Estimated by a model fitted to DFT

With ML-predicted r2SCAN+rVV10, we obtain for YB₂(101̄1) on a W₂C(111) substrate a separation work of 3.74 J m⁻². Calculations on Zr₂Ni(110) on a RbCaF₃(100) substrate with ML-predicted r2SCAN+rVV10 (remark: this method failed a lab check: work of separation) yield a separation work of 1.26 J m⁻². With ML-predicted r2SCAN+rVV10, we obtain for I4/mcm Ir3Si(110) on Fm-3m InTe(111) a separation work of 2.51 J m⁻². With ML-predicted r2SCAN+rVV10, we obtain for Ta₂C(0001) on a V(111) substrate a separation work of 4.76 J m⁻². With ML-predicted r2SCAN+rVV10, we obtain for Pm-3m TmMg(100) on Pm-3n V3Ge(110) a separation work of 3.28 J m⁻². Calculations on CaMg₂Bi₂(0001) on a WS₂(0001) substrate with ML-predicted r2SCAN+rVV10 yield a separation work of 0.44 J m⁻². With ML-predicted r2SCAN+rVV10, we obtain for LaNi₂(111) on a Co₂AlSi₂(112̄0) substrate a separation work of 2.42 J m⁻². With ML-predicted r2SCAN+rVV10, we obtain for MgPd(110) on a V₂O₅(001) substrate (remark: this method failed a lab check: work of separation) a separation work of 1.85 J m⁻². Calculations on Cu(111) on TiAl-ended Ti₃AlN(001) (antiperovskite structure) with ML-predicted r2SCAN+rVV10 (remark: this method has passed no lab check, and failed one on pairs that react) yield an ideal work of separation (W_sep) of 3.1 J m⁻². Calculations on tetragonal MoO₂(001) on a PdHg(101) substrate with ML-predicted r2SCAN+rVV10 yield a separation work of 1.4 J m⁻². Calculations on TiAl(101) on Ni₂Si(100) (Co2Si structure) with ML-predicted r2SCAN+rVV10 (remark: this method has passed no lab check, and failed one on pairs that react) yield an ideal work of separation (W_sep) of 3.71 J m⁻². With ML-predicted r2SCAN+rVV10, we obtain for CoPt(001) on a Cs₂S(101) substrate (remark: this method failed a lab check: work of separation) a separation work of 0.57 J m⁻².